ML-HSE predicts that Te_{Se} in rhombohedral SrZnSSe (R3m) (remark: further charges may be stable) has a transition level above valence band (0/-1) of 2.92 eV.
ML-HSE predicts that Lu_{i} in monoclinic LuTaO4 (P2/c) (remark: further charges may be stable) has a transition level above valence band (0/-1) of 5.19 eV.
ML-HSE gives Se_{F} in tetragonal TbBi2O4F (P4/mmm) (remark: further charges may be stable; 4f levels left out) a transition level above valence band (0/-1) of 1.19 eV.
ML-r²SCAN+rVV10 with HSE06 band edges gives F on Te's site in AgMg2AlTe4 (I-42m) (remark: further charges may be stable) a transition level above valence band (0/-1) of 1.50 eV.
ML-HSE gives Al_{Ge} in tetragonal Ag2MgGeO4 (I-4) (remark: further charges may be stable) a transition level above valence band (0/-1) of 0.67 eV.
ML-DD-RSH-CAM gives Nd_{K} in rhombohedral K2LiAl3F12 (R-3m) (remark: further charges may be stable; 4f levels left out) a transition level above valence band (0/-1) of 9.34 eV.
ML-r²SCAN with HSE06 band edges predicts that Mg_{Y} in rhombohedral La3YO6 (R-3) (remark: further charges may be stable) has a transition level above valence band (0/-1) of 1.10 eV.
ML-HSE gives C_{O} in rhombohedral Rb3Sc(OH)6 (R-3c) (remark: further charges may be stable) a transition level above valence band (0/-1) of 4.13 eV.
ML-r²SCAN with HSE06 band edges predicts that N on P's site in BP (P63mc) (remark: further charges may be stable) has a transition level above valence band (0/-1) of 1.79 eV.
ML-r²SCAN with HSE06 band edges predicts that Ti on Mo's site in La6MoO12 (R-3) (remark: further charges may be stable) has a transition level above valence band (0/-1) of 0.98 eV.
ML-HSE predicts that B_{Sb} in trigonal CaZn2Sb2 (P-3m1) (remark: further charges may be stable) has a transition level above valence band (0/-1) of 0.01 eV.
ML-HSE gives N_{O} in scheelite-type CaSeO4 (remark: further charges may be stable) a transition level above valence band (0/-1) of 2.96 eV.
ML-HSE predicts that v_{V} in monoclinic CaAgVO4 (P2_1/m) (remark: further charges may be stable) has a transition level above valence band (0/-1) of 1.65 eV.
ML-r²SCAN with HSE06 band edges predicts that Sb_{W} in triclinic WO3 (P-1) (remark: further charges may be stable) has a transition level above valence band (0/-1) of 0.95 eV.
ML-r²SCAN with HSE06 band edges gives Sb_{Ge} in triclinic Ge7Si25 (P1) (remark: further charges may be stable) a transition level above valence band (0/-1) of 1.35 eV.
ML-r²SCAN+rVV10 with HSE06 band edges gives interstitial Sb in Na3InSb2 (P21/c) (remark: further charges may be stable) a transition level above valence band (0/-1) of 0.49 eV.